Machine-learning estimates, not calculations

MgCu₂(100) (Fd-3m) on top of NaTmS₂(10-14) (R-3m) / ML-predicted r²SCAN+rVV10 (remark: this method failed a lab check: work of separation) / work of separation 1.18 J/m²
Mo₃Ge(111) (Pm-3n) on top of ZrSe₂(0001) (P-3m1) / ML-predicted r²SCAN+rVV10 (remark: this method failed a lab check: work of separation) / work of separation 1.64 J/m²
FePt(001) (P4/mmm) on top of PdCu₃(100) (Pm-3m) / ML-predicted r²SCAN+rVV10 / work of separation 3.63 J/m²
C2/c Cu6Sn5(001) on Fm-3m Ir2P(100) / ML-predicted r²SCAN+rVV10 / work of separation 3.37 J/m²
Tc(0001) (P6₃/mmc) on top of Pd₄S(100) (P-42₁c) / ML-predicted r²SCAN+rVV10 / work of separation 4.06 J/m²
Ag(111) bonded to C(001) (diamond type) / ML-predicted r²SCAN+rVV10 (remark: this method failed its lab check) / work of separation 1.9 J/m²
InN(10-10) (P6₃mc) on top of MgO₂H₂(0001) (P-3m1) / ML-predicted r²SCAN+rVV10 / work of separation 0.76 J/m²
CuAu(101) bonded to β-NaFeO2-structured LiGaO₂(010) / ML-predicted r²SCAN+rVV10 (remark: this method failed a lab check: a work of adhesion's change between two substrates) / work of separation 1.14 J/m²